ML-DFT-r2SCAN predicts that the (10-11) surface of HfZn3 (R-3m) has a surface energy γ of 1.58 J/m². ML-r2SCAN+rVV10 predicts that the (1 1 0) facet of Cs2MoO2F4 (Cm) has a surface energy γ of 0.29 J/m². ML-r2SCAN+rVV10 predicts that the (10-11) facet of MgCdTeO (P3m1) has a surface energy γ of 0.53 J/m². ML-DFT-r2SCAN predicts that the (11-23) surface of CaZr3Ge12 (P63/mmc) has a surface energy γ of 0.83 J/m². ML-DFT-r2SCAN gives the (1 2 0) facet of AlGeCN (Pmn2_1) a surface energy γ of 2.31 J/m². ML-DFT-r2SCAN gives the (0 0 1) facet of Zr-Cu compound Zr3Cu5 (P2_1) a surface energy γ of 1.83 J/m². ML-DFT-r2SCAN gives the (001) surface of Ag2HgSnTeSe3 (Cm) a surface energy γ of 0.21 J/m². ML-DFT-r2SCAN gives the (1 2 1) facet of ordered PtSe0.2S0.8 (P4_2/m) a surface energy γ of 1.04 J/m².